Machine-learning estimates, not calculations

Compound, Symmetry, System, Functional, Remark, Result
polar orthorhombic HfO2, -, nearest-neighbour configuration of the Lu_Hf substitutional defect and Ta on the Hf sublattice, estimated HSE06, -, pair binding energy (Lu_Hf(-1) + Ta_Hf(-4) → Lu_Hf–Ta_Hf(-5)) -0.39 eV
3C-SiC, -, chlorine replacing a carbon atom beside arsenic at a silicon site, ML-HSE06, shallow levels aren't counted, transition level above valence band (+2/+1) 1.91 eV
HfZrO4, Pc, "Al_Zr substitutional defect directly beside Zn substituting for Zr, an ordered alloy", ML-estimated HSE06, shallow levels aren't counted, -3/-5 charge-state transition energy above the VBM 5.52 eV